compound & symmetry & method & result \\
\hline
palladium arsenide (Pd$_{3}$As) & Cmcm & ML-DFT (r2SCAN) & absorption of a small sphere in water (700 to 1350 nm) 5.31 μm²/μm³ \\
Mn$_{3}$Sn$_{4}$Ge$_{8}$PdO$_{24}$ & C2/c & ML-r²SCAN+U and HSE06 & reflectance below the gap 0.103 \\